Note: every value here is a machine-learned estimate of the named method's result; none was calculated or measured. Some random noise has been added.

The predicted binding energy (energy released when two neutral defects form a neutral pair) for one Br atom in place of a host Ge atom as a nearest neighbour of Ru at a site normally held by Si in SiGe, ordered as zinc blende (the real alloy is random), using surrogate HSE06, is 1.5 eV.
With surrogate HSE06, the pair binding energy (neutral charge states, negative if unbound) for the nearest-neighbour configuration of the Ta_i defect and a substitutional Br atom in germanium is 2.46 eV.
The pair dissociation energy (energy needed to split the neutral pair into isolated neutral defects) for an interstitial F atom adjacent to one W atom in an interstitial position in Ge (Fd-3m), according to surrogate HSE06, is 0.6 eV.
The binding energy (cost of moving the two defects far apart, all species neutral) for the Zn_Si substitutional defect next to substitutional Sn on the Ge site in SiGe (F-43m), according to surrogate HSE06, is 0.25 eV.
Q: What is the surrogate HSE06 binding energy (cost of moving the two defects far apart, all species neutral) for the 1NN complex of an extra Na atom between lattice sites with one Pd atom in an interstitial position in SiGe, ordered as zinc blende (the real alloy is random)? A: 1.11 eV.
The surrogate HSE06 data give the attachment energy (one extra neutral interstitial joining a neutral cluster, positive if bound) for the complex formed when a single N interstitial joins a monovacancy with one Sn substituted in its first shell in germanium as about 2.75 eV.
[surrogate HSE06] The binding energy for silicon containing a single W interstitial and a single Pt atom replacing Si as nearest neighbours (remark: all defects neutral) is 1.78 eV.
Note that the surrogate HSE06 interstitial binding energy (relative to the existing neutral cluster and a distant neutral interstitial, positive if bound) for an extra W atom between lattice sites bound to a vacancy with three Al on neighbouring lattice sites in germanium is about 3.2 eV.
In the case of interstitial Ti next to Mn on the Si sublattice in Si, the neutral-pair binding energy (positive when the pair is more stable than its separate neutral parts) from surrogate HSE06 is 2.46 eV.
In surrogate HSE06, the interstitial binding energy (relative to the existing neutral cluster and a distant neutral interstitial, positive if bound) associated with a cluster of four Be substituted next to a vacancy in Ge (Fd-3m) with interstitial Ni attached is 1.6 eV.
In the case of Pt at an interstitial site next to the C_Si substitutional defect in Si (Fd-3m), the neutral-state binding energy from surrogate HSE06 is 0.90 eV.
[surrogate HSE06] The interstitial trapping energy (energy before capture minus energy after, neutral charge states throughout) for interstitial vanadium bound to a cluster of one Zn substituted next to a vacancy in silicon is about 2.9 eV.
According to surrogate HSE06, the total cluster binding energy for the dopant-decorated vacancy SnC3V in germanium (remark: all defects neutral) equals about 1.1 eV.
In this work, the sequential binding energy (energy with which the preformed neutral cluster holds one further neutral interstitial) for a dopant-vacancy complex of composition AlV in Ge (Fd-3m) after capturing an interstitial Cl atom at the surrogate HSE06 level is about 2.9 eV.
The surrogate HSE06 data give the neutral binding energy (referenced to the two isolated neutral defects, positive if pairing is favoured) for Fe on a host lattice site directly beside one Zn atom in an interstitial position in silicon as 2.6 eV.
Note on Co on the Si sublattice with Sn on the Si sublattice as its nearest neighbour in Si: binding energy (cost of moving the two defects far apart, all species neutral) with surrogate HSE06 is 0.5 eV.
Note on W on a host lattice site adjacent to the Zn_i defect in silicon (remark: all defects neutral): binding energy with surrogate HSE06 is about 1.88 eV.
